Neural-network predictions for real and hypothetical materials (not simulated directly):

| Formula | Space group | Theory | Interband ε2 (1.25 eV) |
|---|---|---|---|
| Ba3Tl5 | Cmcm | ML-r²SCAN | 30.4 |
| DyMgAg2 | R-3m | ML-r²SCAN | 13.8 |
| BePdAg | C2/c | ML-r²SCAN | 17.0 |
| Ti2TaGe2 | P4/mbm | ML-r²SCAN | 27.1 |
| tetragonal Bi2U6TeSe3S2 | P4/mmm | ML-r²SCAN | 12.7 |
| tetragonal Zn3Al3Hf2Sr2 | P-4m2 | ML-r²SCAN | 25.5 |
| tetragonal Mn5WTa4 | P4/mmm | ML-r²SCAN | 20.6 |
| hexagonal Ga3PdBa3Si2 | P-62m | ML-r²SCAN | 26.8 |
| tetragonal Ni3Al6Mg2Ca | P4/mmm | ML-r²SCAN | 27.6 |
| tetragonal CaSi3IrPd5Rh | P4/mmm | ML-r²SCAN | 30.8 |
| trigonal Au2BaLaSi2 | P-3m1 | ML-r²SCAN | 25.9 |
| ZrPd5Al4 | P4/mmm | ML-r²SCAN | 12.4 |
| cubic GaCo2Lu | Fm-3m | ML-r²SCAN | 27.4 |
| hexagonal Nb2AlTe4 | P63mc | ML-r2SCAN+rVV10 | 6.2 |
| rhombohedral Pd2TaGa2S6 | R32 | ML-r2SCAN+rVV10 | 4.82 |
| tetragonal PbNi2Sm2 | P4/mbm | ML-r²SCAN | 29.5 |